Estimates for ideal, clean interfaces

the Fm3̄m ScAs (100)/F4̄3m VFeSb (100) interface was studied in estimated r²SCAN+rVV10 (remark: this method failed a lab check: work of separation), where its interface separation energy equals 2.65 J/m².
Within estimated r²SCAN+rVV10, the Pm3̄m HfIr₃ (111)/P6₃/mmc Al₅C₃N (0001) interface (remark: this method failed a lab check: work of separation) is found to have an interface separation energy of 2.39 J/m².
Within estimated r²SCAN+rVV10, the Pmmn Ag₃Sn (001)/Im3̄m W (111) interface is found to have an interface separation energy of 3.1 J/m².
Within estimated r²SCAN+rVV10, the C2/m NbAs₂ (001)/Im3̄m Cs (100) interface is found to have an interface separation energy of 1.07 J/m².
the Fm3̄m Cu (111)/F4̄3m BeS (100) interface was studied in estimated r²SCAN+rVV10 (remark: this method failed a lab check: work of separation), where its interface separation energy equals 1.26 J/m².
Within estimated r²SCAN+rVV10, the P6₃/mmc Ti (0001)/F4̄3m ZnSe (111)A interface (remark: this method failed a lab check: work of separation) is found to have an interface separation energy of 2.35 J/m².
Within estimated r²SCAN+rVV10, the R3̄m ScAlCO (011̄2)/Pmc2₁ AlGaN₂ (010) [wurtzite (10-10)] interface is found to have an interface separation energy of 1.61 J/m².
Within estimated r²SCAN+rVV10, Bi (0001) bonded to Si₃N₄ (0001) (β-silicon nitride type) (remark: this method failed its lab check) is found to have a work of interfacial separation per unit area of 0.49 J/m².
Within estimated r²SCAN+rVV10, the I4/mcm CuAl₂ (211)/Pm3̄m RuAl (100) interface is found to have an interface separation energy of 5.59 J/m².
the Im3̄m K (110)/Cmcm BaPd (010) interface was studied in estimated r²SCAN+rVV10, where its interface separation energy equals 0.39 J/m².
Within estimated r²SCAN+rVV10, the Pm3̄m MgPd (110)/Pm3̄m Na₃OCl (100) interface (remark: this method failed a lab check: work of separation) is found to have an interface separation energy of 1.31 J/m².
the Pnma Cr₃C (011)/P3̄m1 Sc₂C (011̄1) interface was studied in estimated r²SCAN+rVV10, where its interface separation energy equals 3.78 J/m².
Within estimated r²SCAN+rVV10, F-43m GaAs(110) on F-43m HoNiSb(110) is found to have an interface separation energy of 1.33 J/m².
the P6̄m2 WC (101̄0)/F4̄3m InSb (110) interface was studied in estimated r²SCAN+rVV10 (remark: this method failed a lab check: work of separation), where its interface separation energy equals 1.28 J/m².
Within estimated r²SCAN+rVV10, the Pm3̄m HfRu (110)/P3̄m1 MgCl₂ (0001) interface (remark: this method failed a lab check: work of separation) is found to have an interface separation energy of 0.27 J/m².
Within estimated r²SCAN+rVV10, the Fd3̄m ZrMo₂ (110)/Pnma YAlO₃ (100) interface (remark: this method failed a lab check: work of separation) is found to have an interface separation energy of 2.3 J/m².
Pnma PtSi(101) on P-6m2 LiPd(10-11) was studied in estimated r²SCAN+rVV10, where its interface separation energy equals 2.6 J/m².
Within estimated r²SCAN+rVV10, the P4/mcc TaTe₄ (100)/R3m NiS (101̄1) interface is found to have an interface separation energy of 0.52 J/m².
Cmcm FeAl6(001) on P4/mmm MnAl(001) was studied in estimated r²SCAN+rVV10, where its interface separation energy equals 3.49 J/m².
the Fd3̄m ZrMo₂ (110)/Im3̄m Na (100) interface was studied in estimated r²SCAN+rVV10, where its interface separation energy equals 1.31 J/m².
the P6₃/mmc ZrNi₃ (101̄0)/Pm3̄m YZn (111) interface was studied in estimated r²SCAN+rVV10, where its interface separation energy equals 3.52 J/m².
Within estimated r²SCAN+rVV10, the I4/mmm Th₂N₂Te (101)/P2₁3 FeSi (110) interface is found to have an interface separation energy of 1.51 J/m².
Within estimated r²SCAN+rVV10, Imm2 Cu2GeTe3(010) on P63/mmc Pt2Si3(0001) is found to have an interface separation energy of 1.2 J/m².
Within estimated r²SCAN+rVV10, Nb (110) bonded to scheelite-structured LiYF₄ (112) (remark: this method failed a lab check: a work of adhesion's change between two substrates) is found to have a work of interfacial separation per unit area of 0.76 J/m².